| Compound | Symmetry | Theory | Weiss temperature [K] |
|---|---|---|---|
| InMn4O8 | C2/m | ML-r2SCAN | 22 |